Machine-learning estimates for materials that may not exist.

| Formula | Space group | Functional | Predicted least direct gap with spin-orbit coupling [eV] |
|---|---|---|---|
| RbAs(CO3)2 | C2/c | ML-DFT-r2SCAN | 4.91 |
| monoclinic TlSbI4 | #12 | ML-DFT-HSE06 | 1.78 |
| monoclinic K3Li2ReO6 | #12 | ML-DFT-HSE06 | 3.68 |
| monoclinic C18H24Br4Mg2S8 | #12 | ML-r2SCAN+rVV10 | 3.08 |
| La2H3Cl3 | P-6 | ML-r2SCAN+rVV10 | 3.83 |
| tetragonal BaPt3S4 | #84 | ML-DFT-HSE06 | 1.68 |
| tetragonal Li8N2Te | #109 | ML-DFT-HSE06 | 3.43 |
| orthorhombic LiTl2CdF5 | #36 | ML-r2SCAN+rVV10 | 3.51 |